Surrogate-model predictions

According to estimated r2SCAN+rVV10, Pnnm PtGe2(010) on P4/mmm TiAlN2(001) [rock salt (100)] has an interface separation energy of 2.01 J m-2. At the estimated r2SCAN+rVV10 level, CrB(010) with a WC(11-20) overlayer shows an interface separation energy of 5.86 J m-2.